Estimated by a model fitted to DFT

{"compound": "β-Si3N4", "system": "single Sn atom replacing Si immediately neighbouring one N atom in an interstitial position", "method": "ML-estimated HSE06", "binding energy (attraction positive) for Sn_Si(0) + N_i(-3) → Sn_Si–N_i(-3) [eV]": 0.57}
{"compound": "SiC", "system": "mobile interstitial Mg carrying total charge +2, 3C", "method": "surrogate r2SCAN", "migration barrier [eV]": 2.53}
{"compound": "monoclinic ZrO2", "space_group": "P21/c", "system": "molybdenum substituting for zirconium paired with an extra, interstitial fluorine atom", "method": "ML-predicted HSE06", "binding energy (positive if they attract) (Mo_Zr(-1) + F_i(-1) → Mo_Zr–F_i(-2)) [eV]": -0.08}
{"compound": "zinc-blende GaAs", "space_group": "F-43m", "system": "Re_Ga-F_i pair", "method": "ML-predicted HSE06", "charge-neutral pair binding energy [eV]": 1.11}
{"compound": "wurtzite BeO", "system": "Si_O substitution beside substitutional B on the Be sublattice", "method": "ML-predicted HSE06", "remark": "shallow levels aren't counted", "transition level above valence band (+5/+4) [eV]": 1.65}
{"compound": "TiO2", "space_group": "P42/mnm", "system": "interstitial F diffusion, rutile, charge -1", "method": "estimated r2SCAN", "migration barrier [eV]": 0.61}
{"compound": "wurtzite AlN", "system": "P replacing an Al atom next to a Zr_Al substitution", "method": "ML-predicted HSE06", "binding energy (positive if they attract) (P_Al(-2) + Zr_Al(0) → P_Al–Zr_Al(-2)) [eV]": 1.55}
{"compound": "diamond", "system": "1NN complex of one N atom in place of a host C atom with a single Pt atom replacing C", "method": "ML-HSE06", "remark": "shallow levels aren't counted", "transition level above valence band (+1/0) [eV]": 1.82}